ML estimates for real and hypothetical materials

Calculations on the (111) facet of Sn5Sr3 (#63) with an ML model of the study of adsorption in HSE06 (starting from r2SCAN's structures) yield a ΔE_ads(CO) at the HSE06 level of -0.44 eV.

Calculations on Si and Ho on each other's sites in HoBeSi (P4/nmm) (charge: 0) with ML-r2SCAN yield a site-exchange energy for two neighboring atoms of 6.43 eV.